# Values estimated by a neural network (not calculations)

ML-r2SCAN+U predicts that a trigonal As3 Fe3 O13 Sr1(11-21) slab [P-3, trigonal] has a predicted gap at face of 1.74 eV.

ML-r²SCAN predicts that the (150) surface of Li2Cu7V3Te12 [Cmm2] has a predicted gap at face of 0.45 eV.

ML-r²SCAN predicts that a cubic Mo1 O6 Zn3(210) slab [Pa-3, cubic] has a predicted gap at face of 1.91 eV.

ML-r²SCAN predicts that an orthorhombic Al5 Cs1 O12 Ti2(010) slab [Pbam, orthorhombic] has a predicted gap at face of 3.04 eV.